Neural-network predictions (not simulated directly):

We ran ML-DFT (r2SCAN) on the (110) surface of Na2Ba3Sr3Ca2Sc6N12 in P-1 and found that its E_surf is 0.88 J/m².

When a RuO₂(110) contact to monolayer WSi₂N₄ is calculated with ML-r2SCAN+rVV10, the energy per unit area to separate the interface into unrelaxed slabs is 0.41 J/m².

We ran ML-DFT (r2SCAN) on ScTaGe in I4/mmm and found that its bulk modulus B is 123 GPa.

When selenium in nickel at 850 K is calculated with ML-DFT (r2SCAN), the grain boundary segregation free energy is -0.88 eV.

We ran ML-r2SCAN+rVV10 on C₂₆H₂₂N₆ in P1̄ and found that its ΔEf is 0.05 eV per atom.

When interstitial H in RbScCr2O8 in Pnma is calculated with ML-hybrid DFT (HSE06) (remark: further charges may be stable), the (+/0) level relative to the valence band maximum is 2.27 eV.

We ran ML-hybrid DFT (HSE06) on bismuth substituting for carbon (Bi_{C}) in Ca₂Th₂C₃ in I2₁3 (remark: further charges may be stable) and found that its (+/0) level relative to the valence band maximum is 0.93 eV.

When H vacancy in KPO3ClH3 in P63 is calculated with ML-hybrid DFT (HSE06) (remark: further charges may be stable), the (0/-) level relative to the valence band maximum is 2.26 eV.

When the (102) surface of NdOsSi in P4/nmm is calculated with an ML model of the study of adsorption in HSE06+D4 (starting from r2SCAN's structures), the ΔE_ads(OH) at the HSE06-D4 level is -1.89 eV.

When BaGe2SnSe4 in I222 is calculated with ML-hybrid DFT (HSE06), the predicted band-gap energy is 1.14 eV.

We ran ML-r2SCAN with hybrid band edges on amorphous Al0.8Ta0.2O1.7 on GaN (remark: a learned potential made the glass; this method failed a lab check) and found that its electron tunneling barrier is 2.39 eV.

When Zr3PbGe in Pm-3m is calculated with ML-r2SCAN, quasi-harmonic to first order, the direction-averaged linear expansion coefficient αL(300 K) computed with the r2SCAN functional is 9.0 10⁻⁶/K.